Machine-learning estimates for known or invented materials (not simulated directly).

Calculations on hexagonal Yb<sub>3</sub>B<sub>10</sub>C<sub>2</sub> in P-62m with ML-r²SCAN yield a mean linear CTE at 300 K of 5.8 10⁻⁶/K.

With ML-r2SCAN+rVV10 with HSE06 band edges, we obtain for Ni(111)/TiO2-terminated cubic perovskite-type BaTiO<sub>3</sub>(001) an n-type SBH of 0.14 eV.

With ML-r²SCAN, we obtain for Dy3Sc12Al24Ni5Ag3 in Imm2 a shear modulus of 70 GPa.

Calculations on monoclinic PdCuTe<sub>4</sub> in P2/m with ML-r2SCAN+rVV10 yield a shear modulus of 25.4 GPa.